Formula  Space group  Case  Functional  Ionization energy [eV]
orthorhombic Rb5GeP3  Pnma, orthorhombic  (2 1 0) face, from the bulk band edges  ML-HSE06 hybrid DFT  2.6
PbLuCuS3  Cmcm  (151) surface, from the bulk band edges  ML-HSE06 hybrid DFT  5.3
monoclinic NaAlSeS  C2/m, monoclinic  (1 0 -1) face, from the bulk band edges  ML-HSE06 hybrid DFT  6.1
BaCo2Nb2O8  I41/acd  (110) surface, from the bulk band edges  ML-r2SCAN meta-GGA  5.7
monoclinic BeB10CAs2  Cm, monoclinic  (1 0 1) face, from the bulk band edges  ML-HSE06 hybrid DFT  6.3
monoclinic ordered In0.5Al0.5Se  C2/c, monoclinic  (0 1 0) face, from the bulk band edges  ML-HSE06 hybrid DFT  4.9
orthorhombic Zn3Sn2P4Te  Cmc21, orthorhombic  (1 0 0) face, from the bulk band edges  ML-HSE06 hybrid DFT  5.4
C6H17AsN2O5  P-1  (010) surface, from the bulk band edges  ML-r²SCAN+rVV10  5.9
CaCuO2  I41/amd  (001) surface, from the bulk band edges  ML-HSE06 hybrid DFT  4.3
stillwellite-type barium borophosphate  -  (01-12) face, from the bulk band edges  ML-r2SCAN meta-GGA  7.2
rhombohedral ordered Mg0.5Hg0.5O  R-3m, rhombohedral  (01-12) face, from the bulk band edges  ML-HSE06 hybrid DFT  6.8
tetragonal La3In3Ag2P4S4  P-4m2, tetragonal  (1 1 4) face, from the bulk band edges  ML-r²SCAN+rVV10  4.6
hexagonal RbMgBr3  P63/mmc, hexagonal  (10-10) face, from the bulk band edges  ML-HSE06 hybrid DFT  6.5
monoclinic In3GaAs16RuW3  P21, monoclinic  (0 0 1) face, from the bulk band edges  ML-HSE06 hybrid DFT  5.1
monoclinic Pb2VO2(SeO3)2Cl  C2/c, monoclinic  (0 0 1) face, from the bulk band edges  ML-HSE06 hybrid DFT  7.6
monoclinic Mg2ZnSe2S  Cc, monoclinic  (0 0 1) face, from the bulk band edges  ML-r²SCAN+rVV10  6.6
monoclinic BaTa2Si4O14  Pc, monoclinic  (0 1 0) face, from the bulk band edges  ML-HSE06 hybrid DFT  9.2
triclinic AgTi4(PO4)6  P-1, triclinic  (0 0 1) face, from the bulk band edges  ML-HSE06 hybrid DFT  9.3
monoclinic SrNb(PO4)2  C2/m, monoclinic  (1 1 -1) face, from the bulk band edges  ML-r²SCAN+U  5.6
NiCr2S4  C2/m  (100) surface, from the bulk band edges  ML-HSE06 hybrid DFT  6.3
triclinic RbCuBr6  P-1, triclinic  (1 0 -1) face, from the bulk band edges  ML-r²SCAN+rVV10  6.4
tetragonal Al2SnTe  I-42d, tetragonal  (1 0 1) face, from the bulk band edges  ML-HSE06 hybrid DFT  4.9
monoclinic Cu2HgGeSeS3  Cm, monoclinic  (3 1 0) face, from the bulk band edges  ML-r²SCAN+rVV10  5.4
monoclinic NaAsTe2  C2/c, monoclinic  (1 1 0) face, from the bulk band edges  ML-r²SCAN+rVV10  4.6
tetragonal PdSiO4  I41/a, tetragonal  (0 0 1) face, from the bulk band edges  ML-HSE06 hybrid DFT  8.8
LiCuF3  P21/c  (001) surface, from the bulk band edges  ML-HSE06 hybrid DFT  8.2
orthorhombic RbBaCaGaH8  Cmcm, orthorhombic  (0 0 1) face, from the bulk band edges  ML-HSE06 hybrid DFT  5.2
rhombohedral RbK2YV2O8  R-3m, rhombohedral  (10-14) face, from the bulk band edges  ML-HSE06 hybrid DFT  6.8
orthorhombic BeZnGeS4  Pmn21, orthorhombic  (0 1 0) face, from the bulk band edges  ML-HSE06 hybrid DFT  7.1
rhombohedral Ce2CoZnO6  R-3, rhombohedral  (14-50) face, from the bulk band edges  ML-r²SCAN+U  5.7
monoclinic SrHfN2  P21/c, monoclinic  (1 1 0) face, from the bulk band edges  ML-HSE06 hybrid DFT  3.8
monoclinic Ba2GaO2N  C2/c, monoclinic  (2 1 1) face, from the bulk band edges  ML-HSE06 hybrid DFT  3.5